# ML estimates (not first-principles results)

Within ML-HSE, the (01-1) surface of Li4PdP2S8 (P-1) (from the bulk band edges) is found to have an ionization energy of 6.48 eV.

trigonal La4Pd5Sn4 (P-31m) was studied in ML-r²SCAN, where its plasma frequency equals 2.66 eV.

Within ML-r2SCAN with HSE06's shift, non-crystalline 72.8PbO-18.5GeO2-8.7Al2O3 (mol%) (remark: a learned potential made the glass; this method failed a lab check) is found to have an estimated optical band gap (Tauc) of 3.09 eV.

The neutral Vac(In) defect in triclinic Au13In2 (P-1) (In-rich chemical potentials) was studied in ML-r²SCAN, where its energy of formation equals 0.74 eV.

PtCu2AuZn4 (Pmm2) was studied in ML-r²SCAN, where its bulk modulus K equals 146 GPa.

Within an ML model of the study of adsorption in HSE06+D4 (starting from r2SCAN's structures), a (100) slab of tetragonal Mg2InGa8 (P4/mmm) is found to have a HSE06+D4 adsorption energy of hydrogen of 0.14 eV.

A (210) slab of tetragonal ScPt4 (P4/m) was studied in ML-RPBE, where its RPBE adsorption energy of O equals 0.20 eV.

a Fd-3m LuIr2 (111)/Pmn21 Cu3PSe4 (110) stack was studied in ML-r2SCAN+rVV10 with HSE06 band edges (remark: this method failed a lab check), where its electron Schottky barrier equals 0.49 eV.

amorphous Si95Ca5 oxynitride with 41% N was studied in ML-r²SCAN (remark: a learned potential made the glass), where its zero-frequency dielectric constant equals 6.19.

Within ML-r2SCAN+rVV10 with HSE06 band edges, a R-3m RbSmSe2 (10-14)/Pnma Sr3GeO (100) heterostructure (remark: 4f levels left out) is found to have a valence-band offset (RbSmSe2 minus Sr3GeO) of -2.63 eV.

Within ML-r2SCAN+rVV10, the (100) surface of La4As3H3 (I-43d) is found to have an E_surf of 1.13 J m⁻².

Within ML-r2SCAN with HSE06's shift, non-crystalline Ga33Te67 (remark: a learned potential made the glass; this method failed a lab check) is found to have an estimated optical band gap (Tauc) of 0.83 eV.

Within ML-HSEsol, orthorhombic Li2B2Se3S (Pmn21) is found to have an optical dielectric constant of 5.43.

The dilute limit of Zn doping in hexagonal elemental chromium (P63/mmc) was studied in ML-r²SCAN, where its E_sol relative to the pure solute element equals 0.31 eV.

Within ML-r2SCAN+rVV10, hexagonal Sc3Hf4N8 (P-62m) is found to have an estimated band gap of 0.00 eV.

Within ML-r2SCAN+D3, amorphous As63Te33Ge4 (remark: a learned potential made the glass) is found to have an E_form of 0.11 eV/atom.

Within ML-GW (G₀W₀@r2SCAN), monoclinic OsAsTe (P21/c) is found to have an estimated band gap of 1.33 eV.

cubic NbRuSb (F-43m) was studied in ML-r²SCAN (remark: without LO-TO splitting), where its top zone-centre optical mode equals 224 1/cm.

LiCaYSc2Se6 (Pc) was studied in ML-r²SCAN, where its effective mass of electrons equals 0.68 m0.

Within ML-HSE, CsKLiP (P-3m1) is found to have an estimated band gap of 1.21 eV.

Within ML-r2SCAN+rVV10 with HSE06 band edges, a Fm-3m LiCl (100)/P42/mbc SeO2 (100) heterostructure is found to have a valence-band offset (LiCl minus SeO2) of 1.84 eV.

ScAgAs2I6 in bilayer form was studied in ML-r2SCAN+rVV10 (remark: this method failed a lab check), where its W_sep equals 0.225 J m⁻².

amorphous Ta51Ti49 oxynitride with 20% N was studied in ML-r²SCAN (remark: a learned potential made the glass), where its zero-frequency dielectric constant equals 26.9.

Within ML-r2SCAN+rVV10, the Sn (101)–monolayer MoSSe (S side down) interface is found to have an unrelaxed work of separation W_sep of 0.41 J m⁻².

the AlP0.75Sb0.25/GaP0.5625Sb0.4375 heterojunction on a (001) InP substrate was studied in ML-HSE06 + SOC (remark: this method failed a lab check), where its valence-band offset (AlP0.75Sb0.25 minus GaP0.5625Sb0.4375) equals -0.50 eV.

Ho2AlCu3Ge4 (P-4m2) was studied in ML-r²SCAN, where its plasma frequency equals 3.41 eV.

Within ML-r2SCAN+rVV10 with HSE06 band edges, a P63/mmc Ti2AlC (0001)/Pnma Sb2S3 (101) stack, lattice match 2 (remark: this method failed a lab check) is found to have an electron Schottky barrier of 0.93 eV.

Ba2Ti2V3PO16 (P21/c) was studied in ML-GGA-PBEsol, where its formation energy per atom equals -2.78 eV/atom.

triclinic RbUTaO6 (P1) was studied in ML-r²SCAN (remark: without LO-TO splitting), where its top zone-centre optical mode equals 893 1/cm.

Within ML-r²SCAN, a Ti2Ga3/In2AsP (110) Schottky junction is found to have an interface energy E_int of 0.70 J m⁻².

Within ML-r²SCAN, tetragonal AgAu5Zn4 (P4/mmm) is found to have a shear modulus of 22.2 GPa.

Within ML-r2SCAN+rVV10 with HSE06 band edges, interstitial Ac in AcBi2O4At (P4/mmm) (remark: further charges may be stable) is found to have a donor level (+/0) above Ev of 1.45 eV.